ML estimates (not calculations).

Mg$_{2}$ZnTe$_{3}$ (Cmc2$_{1}$), (010) surface, from the bulk band edges by ML-HSE06 => valence band maximum below the vacuum level 6.2 eV
InAlTe$_{3}$ (Cm), (010) surface, from the bulk band edges by ML-HSE06 => valence band maximum below the vacuum level 5.3 eV
InSb$_{3}$S$_{6}$ (P2$_{1}$/m), (001) surface, from the bulk band edges by ML-r2SCAN+rVV10 => valence band maximum below the vacuum level 5.9 eV
Rb$_{2}$SnBr$_{6}$ (P4/mnc), (101) surface, from the bulk band edges by ML-HSE06 => valence band maximum below the vacuum level 7.1 eV
C$_{6}$H$_{8}$Cl$_{2}$O$_{4}$Sn$_{2}$ (P2$_{1}$/c), (010) surface, from the bulk band edges by ML-r2SCAN+rVV10 => valence band maximum below the vacuum level 6.2 eV
C19H12F6O (Pc), (101) surface, from the bulk band edges by ML-r2SCAN+rVV10 => valence band maximum below the vacuum level 6.0 eV
MnGeF6 (R-3), (10-11) surface, from the bulk band edges by ML-HSE06 => valence band maximum below the vacuum level 9.2 eV
Ca$_{2}$LaSbO$_{6}$ (P2$_{1}$/c), (011) surface, from the bulk band edges by ML-r²SCAN => valence band maximum below the vacuum level 4.6 eV